Surrogate-model predictions for possibly hypothetical materials (not first-principles results)

At the ML-r²SCAN+rVV10 with HSE06 band edges level, monolayer ZrS3 on NbS2 (remark: this method failed a lab check) shows an Ec − EF at the interface of 1.46 eV.